SiGe (87.5% Ge)–InAlAs (18.75% In) heterointerface grown on InAs(001) / ML-HSE06+SOC (remark: this method failed a lab check) / barrier height for holes going from Si0.125Ge0.875 to In0.1875Al0.8125As: 0.91 eV
PbHfO3–KNbO3 heterointerface grown on BaSnO3(001) / an ML model of a dielectric-dependent hybrid+SOC (remark: this method failed a lab check) / barrier height for electrons going from PbHfO3 to KNbO3: -1.19 eV
C8H15FN6O4S (space group P-1) / ML-r2SCAN+rVV10 / effective hole mass: 11.9 m0
P63/mmc Ru(0001) on Fm-3m SrF2(110) / ML-r2SCAN+rVV10 (remark: this method failed a lab check) / work of separation per unit area: 0.58 J/m²
Cu2Se2Sr (space group I4132) / ML-DFT-r2SCAN / static dielectric constant: 14.4
Co4PdPt4 (space group I4/mmm) / ML-DFT-r2SCAN / ħω_p: 5.59 eV
InP(110) contacted by TaN / ML-DFT-r2SCAN / γ_int: -0.28 J/m²
amorphous Ge6Se46Te48 / ML-r2SCAN with HSE06's shift (remark: a learned potential made the glass; this method failed a lab check) / estimated band gap energy by the Tauc method: 0.76 eV
RbSe8V5 (space group P4mm) / ML-DFT-r2SCAN / ħω_p: 0.67 eV
Fe2O5Zr (space group C2/c) / ML-DFT-HSE06 / estimated E_gap: 3.56 eV
FeRu3Si4 (space group R3) / ML-DFT-r2SCAN / ΔHf: -0.56 eV atom⁻¹
Fm-3m KCl(110) on R-3 MgTiO3(01-12) / ML-r2SCAN+rVV10 with HSE06 band edges / barrier height for holes going from KCl to MgTiO3: -0.48 eV
CdO4SiZn (space group Pnma), (100) facet / ML-DFT-r2SCAN / E_surf: 0.93 J/m²
CsYO2 (space group R-3m), Cl on O's site / ML-DFT-HSE06 (remark: further charges may be stable) / ε(0/+1) − Ev: 4.51 eV
InGaP2(001) contacted by PdTe2 / ML-DFT-r2SCAN / γ_int: 0.54 J/m²
Ir2Mn3Pt6Ta2 (space group P-3) / ML-DFT-r2SCAN / ΔHf: -0.64 eV atom⁻¹